Surrogate-model predictions

| formula | space group | system | theory | result |
|---|---|---|---|---|
| Sc2O3 | Ia-3 | Re migration by the vacancy mechanism, bixbyite, on Sc's site, paired with a vacancy of Sc, charge +1 | ML-r2SCAN | kinetic barrier to long-range diffusion 3.31 eV |
| SnO2 | P42/mnm | +3 state of the interstitial Fe atom, rutile | estimated r2SCAN | rate-limiting migration barrier 0.54 eV |
| HfO2 | P21/c | phosphorus migration by the vacancy mechanism, monoclinic, on O's site, paired with a vacancy of O, charge +1 | estimated r2SCAN | kinetic barrier to long-range diffusion 2.5 eV |
| SiC | - | Y on the Si site paired with a Si vacancy with charge 0, 4H | ML-predicted r2SCAN | activation energy for migration 4.91 eV |
| AlN | - | As interstitial carrying total charge +3, wurtzite | ML-estimated r2SCAN | diffusion barrier 1.52 eV |
| GaAs | F-43m | P_As with a neighbouring V_As, q = -2, zinc-blende | surrogate HSE06 | migration barrier 2.43 eV |
| zinc-blende GaSb | - | Si on the Ga site paired with a Ga vacancy carrying total charge -2 | ML-r2SCAN | energy barrier for diffusion (excluding formation) 1.84 eV |
| InP | F-43m | mobile interstitial Cd in charge state 0, zinc-blende | ML-r2SCAN | hopping barrier for long-range diffusion 0.83 eV |
| rock-salt ZrN | - | Pt on the N site paired with a N vacancy | estimated r2SCAN | hopping barrier for long-range diffusion 3.88 eV |
| BeO | P63mc | La migration by the interstitial mechanism, wurtzite, charge +3 | ML-estimated r2SCAN | hopping barrier for long-range diffusion 2.79 eV |
| θ-Al2O3 | - | diffusing Ag interstitials in the 0 charge state | estimated HSE06 | migration barrier 0.17 eV |
| rhombohedral yttrium oxide fluoride | - | vanadium interstitial migration, singly positive | ML-estimated hybrid DFT (HSE06) | migration barrier 1.88 eV |
| LaAlO3 | R-3c | Sn_int in charge state 0, rhombohedral | ML-predicted HSE06 | migration enthalpy 0.91 eV |
| GaP | F-43m | Co interstitial, q = +2, zinc-blende | estimated HSE06 | migration energy 0.77 eV |
| orthorhombic Si2N2O | - | Te_N + V_N complex [+2] | estimated r2SCAN | migration barrier 4.38 eV |
| ZnSe | - | W in interstitial configuration, q = +4, zinc-blende | ML-HSE06 | migration barrier 1.62 eV |
| HfSiO4 | - | diffusing As interstitials in charge state +5, zircon-type | ML-predicted HSE06 | migration barrier 1.5 eV |
| ZrSiO4 | - | 0 state of C(i), zircon-type | ML-predicted r2SCAN | hopping barrier for long-range diffusion 1.68 eV |
| tetragonal stannous oxide | - | interstitial vanadium diffusion, net charge +5 | ML-predicted DFT-r2SCAN | migration barrier 1.24 eV |
| GeO2 | - | S atom at an interstitial site, q = 0, rutile | ML-estimated r2SCAN | migration barrier 0.86 eV |
| CaF2 | Fm-3m | Sn(Ca) diffusing via V(Ca) with charge -2, fluorite-type | ML-estimated HSE06 | diffusion barrier 1.99 eV |
| Cu2O | Pn-3m | interstitial Lu diffusion, cuprite, charge +3 | surrogate r2SCAN | activation energy for migration 0.8 eV |
| hexagonal La2O3 | - | Br_int carrying total charge +1 | ML-estimated r2SCAN | migration barrier 1.17 eV |
| ZrO2 | P42/nmc | W on interstitial sites with charge +3, tetragonal | surrogate r2SCAN | energy barrier for diffusion (excluding formation) 2.33 eV |